{"compound": "Al3Pr2CeSi6", "space_group": "P-3m1", "system": "(10-10) surface plane", "method": "ML-DFT (r2SCAN)", "surface energy per unit area [J m⁻²]": 0.97}
{"compound": "AlSiS3 bilayer", "method": "ML-r²SCAN+rVV10", "remark": "this method failed a lab check", "interfacial work of separation [J m⁻²]": 0.246}
{"compound": "amorphous SiO2/HfO2 with an oxide layer of 50% In and 50% Ga", "method": "ML-DFT (r2SCAN)", "remark": "a learned potential made the glass; this method failed a lab check; the HfO2 is largely crystalline", "gate threshold voltage shift [V]": -0.038}
{"compound": "Pt4Sn6Zn5O25", "space_group": "C2/c", "method": "ML-DFT (r2SCAN)", "average linear thermal expansion coefficient at 300 K [ppm/K]": 4.8}
{"compound": "a-SiO2/a-HfO2 heterostructure with a ternary oxide interlayer of 75 cation% W and 25 cation% Ba", "method": "ML-DFT (r2SCAN)", "remark": "a learned potential made the glass; this method failed a lab check; the HfO2 is largely crystalline", "gate threshold voltage shift [V]": -0.631}
{"compound": "Ag3AsS4", "space_group": "Pmn21", "system": "As on S's site", "method": "ML-hybrid DFT (HSE06)", "remark": "further charges may be stable", "ε(+/0) − Ev [eV]": 0.28}
{"compound": "C15H12N2O2", "space_group": "P21", "method": "ML-hybrid DFT (HSE06)", "estimated bandgap [eV]": 3.57}
{"compound": "NbPt2 in contact with diamond(110)", "method": "ML-r²SCAN with HSE06 band edges", "remark": "this method failed a lab check", "Schottky barrier height for electrons [eV]": 4.29}